Estimates from a network trained on simulations for real and hypothetical materials.

Within ML-r2SCAN+rVV10, B13 H9 O4 Te1 (P-1, no. 2) is found to have a formation energy from the elements of -0.49 eV atom⁻¹. a-Ge8Lu39Si53 was studied in ML-r2SCAN with HSE06's shift (remark: a learned potential made the glass; this method failed a lab check), where its estimated optical gap E_opt from Tauc extrapolation equals 2.24 eV. the tetragonal Ti5Si4(001)/tetragonal BaSrTi2O6(110) [perovskite (100)] interface was studied in ML-r2SCAN+rVV10 with HSE06 band edges (remark: this method failed a lab check), where its barrier height Φ_Bn equals 0.21 eV. Within ML-r2SCAN, Mg1 N4 Ta2 (Fd-3m, no. 227) (calculated at 300 K) is found to have a κ_lat without phonon-isotope scattering of 11.9 W/(m·K). Within ML-r2SCAN+U+rVV10, Br1 F16 Hf4 I1 Rb2 (P21/m, no. 11) is found to have a shear modulus of elasticity of 23.1 GPa. LiAu(CN3S2)2·3H2O (P-1, no. 2) was studied in ML-r2SCAN+rVV10, where its formation energy from the elements equals -0.35 eV atom⁻¹. Within ML-r2SCAN with HSE06 band edges, a HfRh3 contact on 6H-SiC(0001) (remark: this method failed a lab check) is found to have a barrier height Φ_Bn of 1.22 eV. Vanadium incorporated on the lutetium sublattice in Lu3Ga5O12 garnet (growth conditions giving the lowest defect formation energy) was studied in ML-r2SCAN with HSE06 band edges (remark: further charges may be stable), where its formation energy for E_F in the middle of the band gap equals 1.38 eV. Within ML-r2SCAN, quasi-harmonic to first order, Cu3 Pd3 Sb2 (P-6m2, no. 187) is found to have a r²SCAN orientation-averaged coefficient of linear thermal expansion at 300 K of 19.6 ×10⁻⁶ K⁻¹. Within ML-r2SCAN+rVV10 with HSE06 band edges, Fm-3m BaSe(100) on Fddd Ag2SO4(011) is found to have a band offset VBM(BaSe) − VBM(Ag2SO4) of 1.19 eV. Within ML-r2SCAN, Al9 Fe1 Mg1(10-11) (P63/mmc, no. 194) is found to have a specific surface energy of 1.06 J/m^2. BL InBr3 was studied in ML-r2SCAN+rVV10 (remark: this method failed a lab check), where its work of separation equals 0.176 J/m^2.